# Predictions of a model fitted to DFT for materials that may not exist (not first-principles results)

TeHf2ZrFe2Ir3Al2B in Imm2 by ML-r²SCAN → estimated band gap 0.07 eV
aluminum fluoride oxide in P4/nmm, neutral Al vacancy, Al-rich by ML-r²SCAN → E_form 13.50 eV
barium tellurite in R3c by ML-r²SCAN → static dielectric constant ε_0 15.2
CuLa3In3 in Cmcm, (100) surface plane by an ML model of the study of adsorption in HSE06+D4 (starting from r2SCAN's structures) → O adsorption energy (HSE06+D4) -2.86 eV
ScBMg6 in P4/mmm by ML-r²SCAN → ΔH_f 0.01 eV atom⁻¹
CrPmO3 in Pnma by ML-r²SCAN → static dielectric constant ε_0 17.6
HfIr3(100) on monoclinic HfZrO4(001) [ferroelectric hafnia (100)] by ML-r2SCAN+rVV10 with HSE06 band edges (remark: this method failed a lab check) → n-type Schottky barrier 1.74 eV
Ga4Ag2Y3 in C2/m by ML-r²SCAN → estimated band gap 0.00 eV
InAu4Mg in Cmmm, (132) surface plane by ML-r²SCAN → surface energy per unit area 0.79 J m⁻²
Sn3In4O12 in P-1, S substituting for Sn by an ML model of the study of a defect (r2SCAN, against HSE06's band edges) (remark: further charges may be stable) → energy of formation of the defect with the Fermi energy at the gap centre, in the growth limit that favours it 0.23 eV
NbRh3(100) on TiO2(100) [P42/mnm] by ML-r2SCAN+rVV10 with HSE06 band edges (remark: this method failed a lab check) → n-type Schottky barrier 0.55 eV
Hf9Fr2H21N9O16 in P2/c by ML-r2SCAN+rVV10 → hole effective mass 4.3 m0
Ag3PS4(010)/AlP(110) interface by ML-r2SCAN+rVV10 with HSE06 band edges → VBO (Ag3PS4 − AlP) -0.07 eV
KZr2N3 in I4/mmm by ML-r2SCAN+rVV10 → K_0 143 GPa
nickel(II) perrhenate in Amm2 by ML-r²SCAN (remark: without LO-TO splitting) → highest phonon wavenumber at q = 0 (without LO–TO splitting) 1051 cm⁻¹
PtB2C8N8 in C2/m by ML-r2SCAN+rVV10 → modulus of rigidity (G) 6.1 GPa